amorphous Si56Sc24Ta20 oxynitride with 39% N was studied in ML-r²SCAN (remark: a learned potential made the glass), where its estimated E_g (with band tails) equals 2.74 eV.